{"formula": "tetragonal SrIn", "sg": "I4/mmm, #139", "xc": "ML-DFT-r2SCAN", "resistivity ρ at 300 K [micro-ohm cm]": 37}
{"formula": "Ta4VCa3", "sg": "I4/m", "xc": "ML-DFT-r2SCAN", "resistivity ρ at 300 K [micro-ohm cm]": 70}
{"formula": "tetragonal NaRhBi", "sg": "P4/nmm, #129", "xc": "ML-DFT-r2SCAN", "resistivity ρ at 300 K [micro-ohm cm]": 46}
{"formula": "hexagonal HfTi3Ni2B12", "sg": "P63/mmc, #194", "xc": "ML-DFT-r2SCAN", "resistivity ρ at 300 K [micro-ohm cm]": 20}
{"formula": "NaCaNi2Ge6", "sg": "Fm-3m", "xc": "ML-DFT-PBEsol", "resistivity ρ at 300 K [micro-ohm cm]": 33}
{"formula": "tetragonal Sc9In2Si2Ag6Ru2", "sg": "I4/mmm, #139", "xc": "ML-DFT-r2SCAN", "resistivity ρ at 300 K [micro-ohm cm]": 48}
{"formula": "GdVO", "sg": "P4/nmm", "xc": "ML-DFT-PBEsol", "resistivity ρ at 300 K [micro-ohm cm]": 36}
{"formula": "rhombohedral LaMg2Si", "sg": "R3, #146", "xc": "ML-DFT-r2SCAN", "resistivity ρ at 300 K [micro-ohm cm]": 85}
{"formula": "Sc4Mn3Se", "sg": "Cmmm", "xc": "ML-DFT-r2SCAN", "resistivity ρ at 300 K [micro-ohm cm]": 82}
{"formula": "Al2RhBa", "sg": "P4/mmm", "xc": "ML-DFT-PBEsol", "resistivity ρ at 300 K [micro-ohm cm]": 23}
{"formula": "tetragonal LaFe4Al8", "sg": "I4/mmm, #139", "xc": "ML-DFT-PBEsol", "resistivity ρ at 300 K [micro-ohm cm]": 34}
{"formula": "hexagonal CaLa2Y4Pt3", "sg": "P-6m2, #187", "xc": "ML-DFT-r2SCAN", "resistivity ρ at 300 K [micro-ohm cm]": 143}